crystal, space group, system, theory, remark, result
Ca2Ag2Ge, C2/c, -, ML-r2SCAN, -, ΔE_f -0.4 eV per atom
"a-As–Te–S (64 at.% As, 16 at.% Te and 20 at.% S)", -, -, ML-r2SCAN+rVV10, a learned potential made the glass, E 21 GPa
Zn3As4, Fdd2, (511) face, ML-r2SCAN, -, surface energy per unit area 0.5 J/m^2
AgBi3Te5, P3m1, (01-11) face, ML-r2SCAN+rVV10, -, valence band maximum below the vacuum level 4.9 eV
InGa3Se4, P3m1, (10-10) surface, ML-r2SCAN+rVV10, -, surface energy per unit area 0.7 J/m^2
a-AlWTaOx (Al:W:Ta = 52:40:8), -, -, ML-r2SCAN+rVV10, a learned potential made the glass, energy of formation from the elements -2.7 eV per atom
NdOBr, P4/nmm, "interstitial Br, in the growth that favours it most", ML-r2SCAN with HSE06 band edges, further charges may be stable, ΔH_f (E_F = E_VBM + E_g/2) 4.3 eV
ErMo6S8, R-3, -, ML-r2SCAN, -, ΔE_f -1.1 eV per atom
junction between GaSb0.25As0.75 and Al0.5In0.5As (substrate: GaAs(001)), -, -, ML-HSE06 + spin-orbit coupling, this method failed a lab check, valence band discontinuity ΔE_v (positive if higher in the first layer) 0.5 eV
Cu2MgO4, Fd-3m, -, ML-r2SCAN, -, m_e* 1.0 m_0
Ca4Ti2O7F2, P21/c, "F on O's site, in the growth that favours it most", ML-r2SCAN with HSE06 band edges, further charges may be stable, ΔH_f (E_F = E_VBM + E_g/2) -1.2 eV
FrCaAsO4, Fdd2, -, ML-r2SCAN, -, valence-band hole effective mass 9 m_0